Approximate values from a learned model for materials that may not exist (not calculations).

ML-r2SCAN predicts that Sr5Cu12CdSi6Se24 in Amm2 has a shear modulus of elasticity of 23.4 GPa.